- Al(001) on Ta-ended Ta2B(001) (CuAl2 structure): ML-r2SCAN+rVV10 (remark: this method failed a lab check) work of interfacial separation per unit area 4.00 J/m²
- CrSiVO6 (space group P42nm): ML-r2SCAN+U and HSE06 optical dielectric constant 6.53
- Mg(0001)/CdF2(111) (fluorite structure): ML-r2SCAN+rVV10 (remark: this method failed a lab check) work of interfacial separation per unit area 1.35 J/m²
- AlSb(001) with a Hf5Ge3 overlayer: ML-r2SCAN with HSE06 band edges (remark: this method failed a lab check) electron barrier height 0.98 eV
- DyKF6 (space group Pmn21): ML-r²SCAN (remark: without LO-TO splitting) top zone-centre optical mode 547 cm^-1
- In3Cu2Ni11S22 (space group Cc), (010) surface: ML-r²SCAN WF 5.56 eV
- Y4Ni2TeAuS2 (space group P2): ML-r²SCAN compression modulus 84 GPa
- BaZn3O4 (space group C2221): ML-r²SCAN CBM effective mass 0.31 m_e
- amorphous La52As48 oxynitride with 22% N: an ML model of a learned potential mass density ρ_m 5.37 g cm⁻³
- Cu4In4NiO9 (space group C2/m), (60-1) surface: ML-r²SCAN surface energy 0.87 J/m²
- Ba12RuSi3S20 (space group Pm), at T = 300 K: ML-r2SCAN+rVV10 isotope-pure lattice thermal conductivity (LTC) 0.85 W m-1 K-1
- amorphous titanium-copper-boron (62 at.% Ti, 20 at.% Cu and 18 at.% B): ML-r²SCAN (remark: a learned potential made the glass) E_form -0.14 eV atom⁻¹
- YSc0.25In0.75O3/BaTiO3 on PbSnO3(001): an ML model of a dielectric-dependent hybrid + SOC (remark: this method failed a lab check) band offset VBM(YSc0.25In0.75O3) − VBM(BaTiO3) -0.33 eV
- BS (space group C2/m), (20-1) surface: ML-r2SCAN+rVV10 VBM depth below vacuum 5.81 eV
- Hf2Ta2Pd (space group I4/mmm), (110) surface: ML-r²SCAN WF 4.30 eV
- Sr2SiSe4 (space group Cmmm), (100) surface: ML-r2SCAN+rVV10 VBM depth below vacuum 5.06 eV